# Values estimated by a neural network for possibly hypothetical materials (not first-principles results)

Al2Mg2BaN4 in Pnna by ML-DFT (r2SCAN) -> shear modulus G 84 GPa
VNb2O6 in C2/m by ML-r2SCAN+rVV10 -> shear modulus G 53 GPa
NbYON2 in Pmc21 by ML-r2SCAN+rVV10 -> shear modulus G 91 GPa
Hf3AgY4 in Cmmm by ML-r2SCAN+rVV10 -> shear modulus G 33.6 GPa